Neural-network predictions for materials that may not exist.

With an ML model of a learned potential, we obtain for Ge<sub>0.14</sub>Sb<sub>0.25</sub>Te<sub>0.09</sub>Se<sub>0.52</sub> glass a density of 4.92 g/cc.

Calculations on InAs/CdSe on GaAs0.25Sb0.75(001) with ML-HSE06+SOC (remark: this method failed a lab check) yield an electron barrier from InAs into CdSe of 0.23 eV.

Calculations on Zn3Se2S (Cc) with ML-DFT-r2SCAN yield an electronic contribution to the dielectric constant from r2SCAN of 6.10.

With ML-r2SCAN+rVV10, we obtain for Ba1 La1 Pb11 (#12) a modulus of rigidity of 10.6 GPa.

With ML-r2SCAN with HSE06 band edges, we obtain for a N atom occupying a Sb lattice site in half-Heusler TbPtSb (remark: further charges may be stable; 4f levels left out) a charge-state transition level (0/-) referenced to the VBM of 0.21 eV.

With ML-DFT-r2SCAN, we obtain for sodium orthotitanate (1 1 2) (#82) a surface energy γ of 0.62 J m⁻².

With an ML model of a learned potential, we obtain for GaAlTiO<sub>x</sub>N<sub>y</sub> glass (Ga:Al:Ti = 49:45:6, O:N = 80:20) a density of 3.75 g/cc.

Calculations on a C atom occupying an O lattice site in Nb3 O6 Ti1 (#148) (Δμ at the growth limit of lowest defect ΔH<sub>f</sub>) with ML-r2SCAN with HSE06 band edges (remark: further charges may be stable) yield a midgap formation energy of 2.61 eV.

With ML-r2SCAN+rVV10, we obtain for Ge<sub>0.46</sub>Zn<sub>0.27</sub>La<sub>0.27</sub>O<sub>1.595</sub> glass (remark: a learned potential made the glass) a density of 5.31 g/cc.

With ML-DFT-r2SCAN, we obtain for an amorphous SiO<sub>2</sub>–HfO<sub>2</sub> dielectric stack incorporating a layer of Lu–Th–O with cation fractions of 75% Lu and 25% Th (remark: a learned potential made the glass; this method failed a lab check; the HfO2 is largely crystalline) a ΔVt of -0.255 V.

With ML-r2SCAN+rVV10, we obtain for P-3m1 SrMg<sub>2</sub>Bi<sub>2</sub>(0001) with a Fm-3m LaBi(100) overlayer (remark: this method failed a lab check) a work of separation of 0.90 J m⁻².

Calculations on BaGa4O7 (Pnma) with ML-DFT-HSE06 yield an ε<sub>∞</sub> of 3.07.

With ML-DFT-r2SCAN, we obtain for Cu1 Mn1 Na2 O4 (1 0 1) (#31) a surface energy γ of 0.53 J m⁻².

With ML-r2SCAN+rVV10, we obtain for ordered KBr<sub>0.25</sub>Cl<sub>0.75</sub> (1 3 1) (#65) a surface energy γ of 0.25 J m⁻².

With ML-DFT-HSE06, we obtain for a native F interstitial in F6 Sn1 Sr1 (#225) (remark: further charges may be stable) a charge-state transition level (0/-) referenced to the VBM of 2.66 eV.

Calculations on amorphous Ge54Co8S38 with ML-r2SCAN with HSE06's shift (remark: a learned potential made the glass; this method failed a lab check) yield an estimated Tauc optical gap of 0.75 eV.

With ML-DFT-HSE06, we obtain for Mn3 Se5 Si1 (1 0 1) (#2) (from the bulk band edges) an ionization energy of 5.69 eV.

Calculations on ZrRh<sub>3</sub> on BP(001) with ML-DFT-r2SCAN yield an areal energy density of the interface of 0.81 J m⁻².

With ML-DFT-HSE06, we obtain for Nb2 Nd1 O5 P1 (#62) (remark: 4f levels left out) an estimated bandgap energy of 1.16 eV.

Calculations on B3 Ca3 O18 P3 W1 (#152) (300 K) with ML-DFT-r2SCAN yield a monoisotopic lattice thermal conductivity of 1.56 W/m·K.

Calculations on Li3Sc3AgBS16O56 (P-1) with ML-DFT-r2SCAN yield an average electron effective mass of 29 m0.

With ML-DFT-r2SCAN, we obtain for Mn1 O6 Si2 Sr1 (0 1 0) (#15) an ionization energy of 4.92 eV.

With ML-DFT-r2SCAN, we obtain for Ca and In on each other's sites in CaMg2In3 (P63/mmc) (charge: 0) an antisite pair formation energy (nearby sites) of 1.02 eV.

Calculations on Al2 Bi3 K3 (#12) with ML-r2SCAN+rVV10 yield an average electron effective mass of 0.33 m0.